Rough figures, taken from calculations and perturbed at random.

The approximate r2SCAN prediction for the impurity segregation energy (interface minus bulk In0.25Ga0.75As) of Ga- or In-site B at the In0.25Ga0.75As-on-GaAs(001) interface (0.78×10¹⁴ per cm²) is about 0.16 eV.
The approximate r2SCAN average segregation energy per defect for the O-decorated Ru (10-12) grain boundary (interstitial sites 1 and 2 occupied) is about -2.1 eV.
Modelling CdPSe3 on WS2 with approximate r2SCAN+rVV10 with HSE06 band edges, one finds that the Ec(CdPSe3) - Ec(WS2) is about 0.1 eV.
For the metastable E_CBM - E(−2/−1) for the Ti-Sr pair (Ti_Zr–Sr_Zr) in monoclinic zirconia (#14), the approximate HSE06 value is 4.04 eV.
